Estimates from a network trained on simulations for known or invented materials (not simulated directly)

ML-r2SCAN run on Ru3PdO8 [Immm] finished: mean linear thermal expansion at 300 K = 4.7 ppm/K
ML-r2SCAN, quasi-harmonic to first order run on Ca3Hf6Al2N12 [P-31m] finished: mean linear thermal expansion at 300 K by r2SCAN = 7.7 10⁻⁶/K
ML-r2SCAN, quasi-harmonic to first order run on TaPt3 [P63/mmc] finished: mean linear thermal expansion at 300 K by r2SCAN = 8.0 10⁻⁶/K
ML-r2SCAN, quasi-harmonic to first order run on FeCo6Ge3 [P21/m] finished: mean linear thermal expansion at 300 K by r2SCAN = 11.9 10⁻⁶/K
ML-r2SCAN+rVV10, quasi-harmonic to first order run on CuCd2GaS4 [I-42m] finished: mean linear thermal expansion at 300 K by r2SCAN = 7.1 10⁻⁶/K
ML-r2SCAN run on Ti6AlGe [P-6m2] finished: mean linear thermal expansion at 300 K = 8.5 ppm/K
ML-r2SCAN+rVV10 run on BeSnAs2 [P-4m2] finished: mean linear thermal expansion at 300 K = 5.9 ppm/K
ML-r2SCAN, quasi-harmonic to first order run on Rh5B4 [P63/mmc] finished: mean linear thermal expansion at 300 K by r2SCAN = 7.7 10⁻⁶/K
ML-r2SCAN run on CoPdC8 [Pm-3] finished: mean linear thermal expansion at 300 K = 6.6 ppm/K
ML-r2SCAN, quasi-harmonic to first order run on MgGa3Al5 [Imm2] finished: mean linear thermal expansion at 300 K by r2SCAN = 20.1 10⁻⁶/K
ML-r2SCAN, quasi-harmonic to first order run on K2C6ON8 [Fddd] finished: mean linear thermal expansion at 300 K by r2SCAN = 30.7 10⁻⁶/K
ML-r2SCAN run on Ba13Zr7Sc28O19 [P-6m2] finished: mean linear thermal expansion at 300 K = 10.8 ppm/K
ML-r2SCAN, quasi-harmonic to first order run on AuAl3 [Pnma] finished: mean linear thermal expansion at 300 K by r2SCAN = 13.2 10⁻⁶/K
ML-r2SCAN, quasi-harmonic to first order run on YTaTi2Ga2Ir2 [P2/m] finished: mean linear thermal expansion at 300 K by r2SCAN = 8.0 10⁻⁶/K
ML-r2SCAN, quasi-harmonic to first order run on K2NaCrF6 [Fm-3m] finished: mean linear thermal expansion at 300 K by r2SCAN = 27.9 10⁻⁶/K
ML-r2SCAN, quasi-harmonic to first order run on Ca2Co3Ge5 [C2/c] finished: mean linear thermal expansion at 300 K by r2SCAN = 13.4 10⁻⁶/K